Estimates from a network trained on simulations for known or invented materials (not simulated directly):

Compound	Functional	Remark	Density [g/cm³]
melt-quenched amorphous Co87Ta9Ge4 (at.%)	ML-r2SCAN	a learned potential made the glass	10.09
glassy B71Se24S5 (at.%)	ML-r²SCAN+rVV10	a learned potential made the glass	4.06
amorphous Hf84Fe16 oxide	ML-r²SCAN+rVV10	a learned potential made the glass	9.01
glassy (TiO2)0.663(ZrO2)0.284(Nb2O5)0.053	ML-r²SCAN+rVV10	a learned potential made the glass	4.49
glassy Co15P19N66 (at.%)	ML-r2SCAN	a learned potential made the glass	3.98
glassy Si20Sb29S51 (at.%)	ML-r²SCAN+rVV10	a learned potential made the glass	3.29
glassy (BaO)0.39(HfO2)0.38(ZrO2)0.23	ML-r²SCAN+rVV10	a learned potential made the glass	6.58
glassy TiO2–HfO2 (76 mol% TiO2, 24 mol% HfO2)	ML-r²SCAN+rVV10	a learned potential made the glass	5.38
glassy In2O3–SnO2–Ga2O3 (26.9 mol% In2O3, 50.7 mol% SnO2, 22.4 mol% Ga2O3)	ML-r²SCAN+rVV10	a learned potential made the glass	6.38
amorphous Sn73W17Lu10 oxide	ML-r²SCAN+rVV10	a learned potential made the glass	6.85
glassy (B2O3)0.316(HfO2)0.529(La2O3)0.154	ML-r²SCAN+rVV10	a learned potential made the glass	6.10
amorphous Sn58Ga21In12Al9 oxide	ML-r²SCAN+rVV10	a learned potential made the glass	6.19
glassy Te19Se81 (at.%)	ML-r²SCAN+rVV10	a learned potential made the glass	4.59
glassy As66Te34 (at.%)	ML-r²SCAN+rVV10	a learned potential made the glass	5.19
amorphous Si22Ge9Te69	ML-r²SCAN+rVV10	a learned potential made the glass	4.70
glassy Si0.83Al0.17O0.82N0.73	ML-r²SCAN+rVV10	a learned potential made the glass	2.79
amorphous Ge45Te25Sn4S26	ML-r²SCAN+rVV10	a learned potential made the glass	4.75
amorphous Ge53Te29Sb18	ML-r²SCAN+rVV10	a learned potential made the glass	5.59
amorphous Al56Zr35In9 oxide	ML-r²SCAN+rVV10	a learned potential made the glass	4.45
glassy (ZnO)0.5(WO3)0.37(SnO2)0.13	ML-r²SCAN+rVV10	a learned potential made the glass	6.14
amorphous Ge13Sb7Te80	ML-r²SCAN+rVV10	a learned potential made the glass	5.61
glassy Hf0.67Al0.2Y0.08La0.05O1.25N0.39	ML-r²SCAN+rVV10	a learned potential made the glass	8.17
amorphous Ge47Ti25Te23Al5 oxide	ML-r²SCAN+rVV10	a learned potential made the glass	4.27
a-P₂O₅–SiO₂–MgO–B₂O₃ (26.1 mol% P₂O₅, 52.3 mol% SiO₂, 17 mol% MgO, 4.6 mol% B₂O₃)	ML-r²SCAN+rVV10	a learned potential made the glass	2.38
glassy Si0.79Ba0.15Ti0.06O0.38N0.98	ML-r²SCAN+rVV10	a learned potential made the glass	3.50
amorphous Y65Ti35 oxynitride with 39% N	ML-r²SCAN+rVV10	a learned potential made the glass	4.81
amorphous As24Ge27Te31S18	ML-r²SCAN+rVV10	a learned potential made the glass	4.69
melt-quenched amorphous Ga61Ge25Sb14 (at.%)	ML-r²SCAN+rVV10	a learned potential made the glass	5.63
glassy Ge12As27Se61 (at.%)	ML-r²SCAN+rVV10	a learned potential made the glass	4.28
glassy B0.65La0.35O1.15N0.24	ML-r²SCAN+rVV10	a learned potential made the glass	4.25
glassy (B2O3)0.299(SiO2)0.403(SrO)0.299	ML-r²SCAN+rVV10	a learned potential made the glass	2.83
glassy (SiO2)0.697(Al2O3)0.143(ZrO2)0.16	ML-r²SCAN+rVV10	a learned potential made the glass	2.78